Estimates, from a fitted model

# ML-estimated band gap [eV]; ML-estimated linear thermal expansion coefficient [×10⁻⁶ K⁻¹]
Ga0.228Al0.772N: 5.25 4.0
CrGaTl2Se4: 1.15 12.5
K2Te4Zn3: 2.52 22.7
Na1.5K1.5SbSe4: 2.11 33.2
Cu2O0.3N0.7: 1.52 9.1
H2C3SN3Cl3: 4.20 33.2
K2BaS2: 3.55 22.8
Lu0.43Tm0.57VO4: 3.64 4.7
Cs3In1.53Bi0.47Cl9: 3.60 32.8
Tl0.8In0.6Sn0.4Se2: 1.48 11.0
Sr1.97Ca0.03MgSi2O7: 7.08 9.9
CsSn0.8Pb0.2I3: 1.28 30.3
Ba3Y2P4O16: 7.08 12.1
Pt0.99Ge0.01O2: 1.43 4.6
CsCdI3: 3.25 31.3
Rb2MnCuP4: 0.81 20.3
Ba0.2Ca1.8SiSe4: 2.87 14.0
RbSmSiS4: 3.49 18.5
WS1.9Se0.1: 2.03 7.2
BaSn0.9Fe0.1O3: 2.84 9.2
K3SmW3O12: 4.09 17.2
AgLiB4O7: 4.16 17.0
Cs2GeI5.5Br0.5: 1.26 39.7
InCl3 (P21/c, No. 14): 5.00 30.0